Machine-learning estimates, not calculations

- Cmcm ZrSi2(021) on Fm-3m CaF2(110): surrogate r2SCAN+rVV10 (remark: this method failed a lab check: work of separation) work of separation 0.37 J m-2
- Pm-3m ZrIr3(111) on I4/mcm Hf2Ge(112): surrogate r2SCAN+rVV10 work of separation 4.55 J m-2
- P63/mmc Ti2GaN(10-10) on Pm-3m MgAu(110): surrogate r2SCAN+rVV10 work of separation 1.33 J m-2
- monoclinic Ni3Sn4(20-1) grown on cubic Nb(111): surrogate r2SCAN+rVV10 work of separation 3.48 J m-2
- tetragonal BaS3(100) grown on cubic LaP(100): surrogate r2SCAN+rVV10 work of separation 1.07 J m-2
- cubic Ac(111) grown on 4H SiC(0001)A: surrogate r2SCAN+rVV10 (remark: this method failed a lab check: work of separation) work of separation 3.31 J m-2
- I4/mmm WSi2(110) on R-3 BiI3(0001): surrogate r2SCAN+rVV10 (remark: this method failed a lab check: work of separation) work of separation 1.1 J m-2
- cubic HoMg(110) grown on cubic Be2C(111): surrogate r2SCAN+rVV10 (remark: this method failed a lab check: work of separation) work of separation 1.28 J m-2
- orthorhombic ScAlN2(010) [wurtzite (10-10)] grown on rhombohedral CdCl2(0001): surrogate r2SCAN+rVV10 work of separation 0.57 J m-2
- tetragonal LaCuOS(102) grown on cubic Ge(100): surrogate r2SCAN+rVV10 work of separation 1.03 J m-2
- P63/mmc Hf3Al3C5(0001) on Pnma SrIn2O4(100): surrogate r2SCAN+rVV10 (remark: this method failed a lab check: work of separation) work of separation 3.43 J m-2
- Pnma YScO3(100) on Fm-3m LaN(100): surrogate r2SCAN+rVV10 work of separation 1.04 J m-2
- hexagonal AuSn(10-11) grown on tetragonal LaOF(101): surrogate r2SCAN+rVV10 (remark: this method failed a lab check: work of separation) work of separation 0.66 J m-2
- P42/mnm IrO2(100) on F-43m InAs(110): surrogate r2SCAN+rVV10 (remark: this method failed a lab check: work of separation) work of separation 1.92 J m-2
- hexagonal MoP(10-11) grown on cubic Co(111): surrogate r2SCAN+rVV10 work of separation 4.04 J m-2
- cubic FeCo(110) grown on hexagonal ZrNi3(10-10): surrogate r2SCAN+rVV10 work of separation 4.3 J m-2
- cubic GaSb(111)B grown on rhombohedral TlSbTe2(0001): surrogate r2SCAN+rVV10 work of separation 0.54 J m-2
- cubic RuAl(111) grown on trigonal Ta2C(0001): surrogate r2SCAN+rVV10 work of separation 5.38 J m-2
- trigonal Ti2O(0001) grown on cubic CuAu3(111): surrogate r2SCAN+rVV10 work of separation 4.43 J m-2
- cubic LuMg(100) grown on cubic AlAs(100): surrogate r2SCAN+rVV10 (remark: this method failed a lab check: work of separation) work of separation 2.99 J m-2
- Pnma Cr3C2(001) on Pnma NaMgF3(101): surrogate r2SCAN+rVV10 (remark: this method failed a lab check: work of separation) work of separation 1.01 J m-2
- Fm-3m Al(110) on Fm-3m PrH2(110): surrogate r2SCAN+rVV10 work of separation 1.58 J m-2
- Cmc21 Cs2S3(110) on C2/c PrNbO4(22-1): surrogate r2SCAN+rVV10 work of separation 0.56 J m-2
- orthorhombic PtGe2(010) grown on rhombohedral PtCoO2(01-12): surrogate r2SCAN+rVV10 work of separation 1.93 J m-2